Estimated by a model fitted to DFT

With ML-predicted r2SCAN+rVV10, we obtain for cubic V3Sn (100) on cubic In2O3 (110) (remark: this method failed a lab check: work of separation) a work of interfacial separation of 3.3 J/m².

Calculations on orthorhombic BaPd (010) on orthorhombic Cd2GeAs4 (001) with ML-predicted r2SCAN+rVV10 (remark: this method failed a lab check: work of separation) yield a work of interfacial separation of 0.9 J/m².